Q: What does ML-r2SCAN+rVV10 give for Ba3Al2O7 (space group Cmmm)?
A: The E_f is -2.91 eV per atom.

Q: What does ML-DD-r2SCANH with spin-orbit coupling give for orthorhombic KTlBr4 (space group P212121, #19)?
A: The predicted VBM–CBM gap is 3.61 eV.

Task: estimate the ML-HSE06 hybrid DFT result for orthorhombic Ba2AlTaO6 (space group Pbcn, #60).
Answer: high-frequency dielectric constant ε_∞ 3.99

Task: estimate the ML-HSE06 hybrid DFT result for Mn4Ta2O9 (space group P-3c1).
Answer: high-frequency dielectric constant ε_∞ 4.24

Task: estimate the ML-r2SCAN+rVV10 result for monoclinic Ca2CoGe2 (space group C2/m, #12).
Answer: E_f -0.53 eV per atom

Task: estimate the ML-r2SCAN with HSE06 band edges result for F on O's site in BaHfSi3O9 (space group P-6c2) (in the growth that favours it most) (remark: further charges may be stable).
Answer: formation energy for E_F in the middle of the band gap 0.33 eV

Q: What does ML-r2SCAN+U+rVV10 give for NiN2·4H2O (space group P21/c)?
A: The predicted VBM–CBM gap is 3.39 eV.

Q: What does ML-r2SCAN meta-GGA give for an isolated Mo solute atom in cubic W (space group Im-3m, #229)?
A: The enthalpy of solution from the pure element is -0.11 eV.

Q: What does ML-r2SCAN with HSE06 band edges give for K replacing Ba in orthorhombic Ba4PtTi2O10 (space group Cmce, #64) (remark: further charges may be stable)?
A: The (0/−1) thermodynamic transition level above the valence band edge is 0.76 eV.

Q: What does ML-r2SCAN meta-GGA give for the (001) orthorhombic CsPbPO4 surface (space group Pnma, #62)?
A: The ionization potential (IP) is 5.12 eV.

Q: What does ML-r2SCAN+rVV10 give for monoclinic ordered ReI0.5Cl3.5 (space group P21/c, #14)?
A: The elastic shear modulus is 8.8 GPa.

Q: What does ML-r2SCAN meta-GGA give for tetragonal Zr3Ru2Pd (space group P4/mmm, #123)?
A: The Drude plasma frequency is 4.52 eV.

Task: estimate the ML-r2SCAN meta-GGA result for an isolated Pd solute atom in tetragonal Sn (space group I41/amd, #141).
Answer: enthalpy of solution from the pure element -0.49 eV

Task: estimate the ML-r2SCAN meta-GGA result for an Al3Sn gate on a-HfSiO4 (remark: a learned potential made the glass; this method failed a lab check).
Answer: EWF 4.03 eV

Task: estimate the ML-r2SCAN+rVV10 with HSE06 band edges result for C2/m CuAl(10-1) on Fm-3m SrF2(110) (remark: this method failed a lab check).
Answer: n-type barrier height 2.00 eV

Q: What does ML-r2SCAN+U give for orthorhombic InFeGaO4 (space group Imma, #74) (remark: without LO-TO splitting)?
A: The top zone-centre optical mode is 655 cm^-1.

Q: What does ML-r2SCAN meta-GGA give for monoclinic Cu2MgZrO4 (space group P2/m, #10)?
A: The ε_∞ (r2SCAN) is 5.11.

Q: What does ML-r2SCAN+rVV10 give for the (102) triclinic Tl2Sb2TeSeO2 surface (space group P-1, #2)?
A: The E_surf is 0.27 J/m2.

Q: What does ML-HSE06 hybrid DFT give for Co5Pt4Ge (space group P4/m)?
A: The predicted VBM–CBM gap is 0.00 eV.

Q: What does ML-r2SCAN meta-GGA give for the (10-17) rhombohedral CoPt2 surface (space group R-3m, #166)?
A: The WF is 5.25 eV.

Q: What does ML-HSE06 hybrid DFT give for monoclinic RbAg3Br6I2 (space group C2/m, #12)?
A: The predicted VBM–CBM gap is 0.00 eV.

Task: estimate the ML-r2SCAN meta-GGA result for a MgCu gate on a-HfSiO4 (remark: a learned potential made the glass; this method failed a lab check).
Answer: EWF 3.73 eV

Task: estimate the ML-r2SCAN+rVV10 result for Rh(001) on WSi2(101) (molybdenum disilicide structure) (remark: this method failed a lab check).
Answer: ideal work of separation 5.06 J/m2

Task: estimate the ML-r2SCAN+rVV10 result for the (21-30) surface of BaBAsO5 (space group P3221).
Answer: E_surf 0.74 J/m2